formula	space group	theory	result
TiNiP2	P63/mmc	ML-r2SCAN	Im ε$_{inter}$ at ħω = 0.5 eV 43
Ca$_{2}$Ga$_{2}$Sn	Cmmm	ML-r2SCAN	reflectance at a wavelength of 650 nm 61 %
KO$_{4}$VZn	Pnma	ML-r2SCAN shifted to the HSE06 gap	long-wavelength limit of the optical refractive index n$_{∞}$ 1.8
AlFe14SiGe	Cmc21	ML-r2SCAN	real part of the dielectric function at 633 nm -2